# Neural-network predictions for possibly hypothetical materials (not first-principles results)

| formula | method | remark | hole barrier from the first layer into the second [eV] |
|---|---|---|---|
| interface of β-Ga₂O₃ with β-Al₁.₅Ga₀.₅O₃, pseudomorphic on β-Ga₂O₃(001) | an ML model of a dielectric-dependent hybrid + SOC | this method failed a lab check | 0.3 |
| β-Al0.75Ga1.25O3/β-Al0.75In0.5Ga0.75O3 on β-Al0.25Ga1.75O3(010) | an ML model of a dielectric-dependent hybrid + SOC | this method failed a lab check | 0.0 |
| interface of β-Ga₂O₃ with β-Al₀.₇₅In₀.₅Ga₀.₇₅O₃, pseudomorphic on β-In₀.₂₅Ga₁.₇₅O₃(2̄01) | an ML model of a dielectric-dependent hybrid + SOC | this method failed a lab check | -0.2 |
| interface of YScO₃ with Ba₀.₅Ca₀.₅SnO₃, pseudomorphic on Ba₀.₅Pb₀.₅TiO₃(001) | an ML model of a dielectric-dependent hybrid + SOC | this method failed a lab check | 0.9 |
| interface of β-In₀.₅Ga₁.₅O₃ with β-Al₀.₅Ga₁.₅O₃, pseudomorphic on β-Al₀.₂₅Ga₁.₇₅O₃(010) | an ML model of a dielectric-dependent hybrid + SOC | this method failed a lab check | 0.0 |
| interface of KTa₀.₅Sb₀.₅O₃ with SrZrO₃, pseudomorphic on La₀.₅Y₀.₅ScO₃(001) | an ML model of a dielectric-dependent hybrid + SOC | this method failed a lab check | -0.1 |
| SrHf0.75Ti0.25O3/PbSnO3 on Ba0.5Sr0.5Zr0.75Sn0.25O3(001) | an ML model of a dielectric-dependent hybrid + SOC | this method failed a lab check | -0.7 |
| LaInO3/Na0.5Ag0.5Nb0.25Sb0.75O3 on PbHf0.75Ti0.25O3(001) | an ML model of a dielectric-dependent hybrid + SOC | this method failed a lab check | -0.1 |
| interface of LaInO₃ with Sr₀.₅Pb₀.₅HfO₃, pseudomorphic on Ca₀.₅Pb₀.₅Zr₀.₅Hf₀.₅O₃(001) | an ML model of a dielectric-dependent hybrid + SOC | this method failed a lab check | -0.6 |
| interface of LaAl₀.₇₅Sc₀.₂₅O₃ with LaScO₃, pseudomorphic on SrSnO₃(001) | an ML model of a dielectric-dependent hybrid + SOC | this method failed a lab check | 0.1 |
| interface of β-In₀.₂₅Ga₁.₇₅O₃ with β-Al₀.₂₅In₀.₂₅Ga₁.₅O₃, pseudomorphic on β-Al₀.₅Ga₁.₅O₃(010) | an ML model of a dielectric-dependent hybrid + SOC | this method failed a lab check | 0.0 |
| β-Al1.5In0.5O3/β-Al0.75Ga1.25O3 on β-Sc0.25Ga1.75O3(010) | an ML model of a dielectric-dependent hybrid + SOC | this method failed a lab check | -0.3 |
| interface of β-Al₁.₅Ga₀.₅O₃ with β-AlIn₀.₅Ga₀.₅O₃, pseudomorphic on β-AlGaO₃(010) | an ML model of a dielectric-dependent hybrid + SOC | this method failed a lab check | -0.2 |
| AgTa0.75Nb0.25O3/PbHf0.75Sn0.25O3 on KTaO3(001) | an ML model of a dielectric-dependent hybrid + SOC | this method failed a lab check | -0.1 |
| interface of K₀.₅Ag₀.₅Ta₀.₇₅Nb₀.₂₅O₃ with CaZr₀.₇₅Ti₀.₂₅O₃, pseudomorphic on PrScO₃(001) | an ML model of a dielectric-dependent hybrid + SOC | this method failed a lab check | 0.6 |
| Sr0.5Pb0.5Hf0.75Ge0.25O3/SrZr0.25Sn0.75O3 on La0.5Bi0.5InO3(001) | an ML model of a dielectric-dependent hybrid + SOC | this method failed a lab check | 1.2 |